Machine-learning estimates, not calculations

crystal & space group & system & theory & result \\
\hline
monoclinic ZrO2 & P21/c & K-on-Zr substitution next to interstitial Co & ML-predicted HSE06 & binding energy (positive if they attract) (K_Zr(-1) + Co_i(+2) → K_Zr–Co_i(+1)) 1.17 eV \\
silicon & - & Co atom at an interstitial site beside a Te_Si substitution & estimated HSE06 & association energy for Te_Si(0) + Co_i(0) → Te_Si–Co_i(0) 0.45 eV \\
4H-SiC & - & Ga_C substitutional defect with Pd at a site normally held by Si as its nearest neighbour & ML-HSE06 & binding energy for all-neutral constituents 1.43 eV \\
wurtzite AlN & - & first-neighbour pair formed by one Si atom in place of a host Al atom and a single Sn atom replacing Al & estimated HSE06 & binding energy (positive if they attract) (between neutral defects) 2.07 eV \\
corundum (Al2O3) & - & Ba occupying one Al site in the first coordination shell of the Al monovacancy & estimated HSE06 & pair binding energy at total charge -1 3.13 eV \\
α-quartz SiO2 & P3221 & P_Si-Li_i complex & surrogate HSE06 & binding energy of the complex formed via P_Si(-1) + Li_i(+1) → P_Si–Li_i(0) 2.1 eV \\
InGaZnO4 & P2/m & Na_Ga substitution beside substitutional nitrogen on the oxygen sublattice, an ordered alloy & estimated HSE06 & pair binding energy for a Fermi level at mid-gap 1.68 eV \\
cubic BAs & F-43m & first-neighbour pair formed by the Nb_B substitutional defect and a single Be atom replacing B & ML-HSE06 & pair binding energy for a Fermi level at the conduction band's bottom 0.15 eV \\
zinc-blende GaAs & F-43m & nearest-neighbour pair of the Ge-on-Ga substitution and In at a site normally held by Ga & ML-predicted HSE06 & E_B (neutral) 0 eV \\
beta-Ga2O3 & C2/m & Al_Ga-N_i complex & surrogate HSE06 & binding energy for Al_Ga(0) + N_i(0) → Al_Ga–N_i(0) 0.06 eV \\
wurtzite GaN & - & interstitial Mn and an extra Li atom between lattice sites side by side & surrogate HSE06 & fixed-charge binding energy for Li_i(+1) + Mn_i(+2) → Li_i–Mn_i(+3) -0.71 eV \\
bulk 2H-WSe2 & - & B_W-H_i pair & surrogate HSE06 & binding energy (positive if they attract) (B_W(-1) + H_i(+1) → B_W–H_i(0)) 0.97 eV \\